# A fitted model's guesses

crystal	theory	remark	work of separation [J/m²]
Cc Cu2SiSe3(010) on Fd-3m La2Zr2O7(110)	ML-r2SCAN+rVV10	this method failed a lab check	0.89